Ra12ErNb4N17 (space group I4/mmm, No. 139)
functional: ML-r2SCAN
44 component of the elastic stiffness tensor in Voigt notation: 24 GPa

Ca2ZnCeS5 (space group Cmc21, No. 36)
functional: ML-r2SCAN
11 component of the elastic stiffness tensor in Voigt notation: 108 GPa

Co3OBr11 (space group P21, No. 4)
functional: ML-r2SCAN+U+rVV10
valence-band density-of-states effective mass: 6 m0

Ag2CuPSe4 (space group I-4)
functional: ML-r2SCAN
maximum thin-film energy harvesting figure of merit: 2.3 GPa